Surrogate-model predictions

[ML-r2SCAN+rVV10] I4₁/amd TaBO₄(100) covered by I4/mmm Pa(110) (remark: this method failed a lab check: work of separation): work of separation = 2.66 J/m²
[ML-r2SCAN+rVV10] P-3m1 HfSe2(0001) on P63/mmc SrCuAs(0001): work of separation = 0.85 J/m²
[ML-r2SCAN+rVV10] Immm Rb₂PtS₂(011) covered by P6₃/mmc Re(0001) (remark: this method failed a lab check: work of separation): work of separation = 0.99 J/m²
[ML-r2SCAN+rVV10] P4/nmm LaSF(001) covered by Fm3̄m Fe₃Al(100) (remark: this method failed a lab check: work of separation): work of separation = 2.01 J/m²